Surrogate-model predictions

| formula | space group | case | method | binding energy (positive if they attract) (Fermi level at mid-gap) [eV] |
|---|---|---|---|---|
| wurtzite GaN | P63mc | As dopant on a N site complexed with the Mn interstitial (As_N–Mn_i) | ML-estimated HSE06 | 0.35 |